Compound	Space group	Theory	Absorptive part of the interband relative permittivity at 2 eV
monoclinic Sc3GaSn8Pd3Pt3	Cm	ML-DFT (r2SCAN)	25
orthorhombic Zr2Mg3Ga4	Cmce	ML-DFT (r2SCAN)	22
orthorhombic Y3Cu2In7	Cmmm	ML-DFT (r2SCAN)	21
tetragonal Zr2Ir3Pt3	P4mm	ML-DFT (r2SCAN)	22